Approximate values: calculated results with some random noise added.

Based on approximate r2SCAN, the activation energy of diffusion for the Mg–vacancy pair moving on the Ir sublattice in fcc Ir (No. 225) is estimated at about 4.22 eV.
With the approximate r2SCAN functional, the activation energy of diffusion for the Zn–vacancy pair moving on the Co sublattice in hcp Co (No. 194) works out to 2.5 eV.
According to approximate r2SCAN, the activation energy of diffusion for the Ti–vacancy pair moving on the Ir sublattice in fcc Ir (No. 225) equals about 4.44 eV.
If you need the activation energy of diffusion for the Sn–vacancy pair moving on the Ru sublattice in hcp Ru (No. 194), approximate r2SCAN gives about 5.16 eV.
This section concerns Ta migration by the vacancy mechanism in Au (Fm-3m, fcc, on Au's site, paired with a vacancy of Au), whose activation energy of diffusion in approximate r2SCAN is about 1.59 eV.
When the Zn–vacancy pair moving on the Co sublattice in hcp Co (No. 194) is treated with approximate r2SCAN, the activation energy of diffusion is 2.68 eV.
We report the approximate r2SCAN activation energy of diffusion for the Zr–vacancy pair moving on the Cu sublattice in fcc Cu (No. 225) as 1.7 eV.
Q: What is the approximate r2SCAN activation energy of diffusion for the Ti–vacancy pair moving on the Cu sublattice in fcc Cu (No. 225)? A: about 1.5 eV.
According to approximate r2SCAN, the activation energy of diffusion for Mn migration by the vacancy mechanism in Ti (P63/mmc, hcp, on Ti's site, paired with a vacancy of Ti) equals about 3.6 eV.
In the approximate r2SCAN description of the Ge–vacancy pair moving on the Nb sublattice in bcc Nb (No. 229), the activation energy of diffusion is about 3.04 eV.
Approximate r2SCAN activation energy of diffusion for Si migration by the vacancy mechanism in Ir (Fm-3m, fcc, on Ir's site, paired with a vacancy of Ir): 3.62 eV.
For the Re–vacancy pair moving on the Ta sublattice in bcc Ta (No. 229), we find the approximate r2SCAN activation energy of diffusion to be about 4.86 eV.
The approximate r2SCAN result for the activation energy of diffusion of the Zr–vacancy pair moving on the W sublattice in bcc W (No. 229) is about 5.1 eV.
Next is Nb migration by the vacancy mechanism in Cu (Fm-3m, fcc, on Cu's site, paired with a vacancy of Cu), where approximate r2SCAN puts the activation energy of diffusion at 2.04 eV.
Using approximate r2SCAN, we find that the activation energy of diffusion for Re migration by the vacancy mechanism in Ag (Fm-3m, fcc, on Ag's site, paired with a vacancy of Ag) (remark: The lowest form has the vacancy as far from the guest as the definition allows, so they may repel, and be kept together only by the definition) is 1.96 eV.
